Machine-learning estimates, not calculations

Crystal & Theory & Remark & Work of separation [J/m²] \\
\hline
NbSe₂(0001)/PdSb₂(111) & ML-r²SCAN+rVV10 & - & 1.15 \\
Na(100)/Ti₂AlN(0001) & ML-r²SCAN+rVV10 & - & 1.44 \\
ZrB₁₂(111)/MgTiO₃(0001) & ML-r²SCAN+rVV10 & this method failed a lab check: work of separation & 1.12 \\
SmRh(110)/Ca₂AsI(101̄4) & ML-r²SCAN+rVV10 & this method failed a lab check: work of separation & 1.08 \\
Na(100)/ZnSe(110) & ML-r²SCAN+rVV10 & this method failed a lab check: work of separation & 0.55 \\
Pd(001) on B-ended ReB2(0001) (rhenium diboride structure) & ML-r²SCAN+rVV10 & this method has passed no lab check, and failed one on pairs that react & 3.44 \\
I4/mmm NbGa3(001) on Pnma NiSi(001) & ML-r²SCAN+rVV10 & - & 2.94 \\
Pnma Sb2S3(100) on C2/m Sb2AsS2(20-1) & ML-r²SCAN+rVV10 & - & 0.33 \\